Output of a DFT surrogate for materials that may not exist (not simulated directly).

We ran ML-r²SCAN on Zn₃BeS₄ (331) (P4̄3m) and found that its surface energy is 0.7 J/m2.
We ran ML-r²SCAN+rVV10 on ordered Mg₀.₅Hg₀.₂₅Cd₀.₂₅ (110) (Fm3̄m) and found that its surface energy is 0.7 J/m2.